# Predictions of a model fitted to DFT for materials that may not exist

Calculations on Ni2PtGe4 (R-3m) with ML-r2SCAN yield an estimated E_gap of 0.00 eV.

With ML-r2SCAN+rVV10, we obtain for Na3InBi2Te6 (P63/m) an estimated E_gap of 1.03 eV.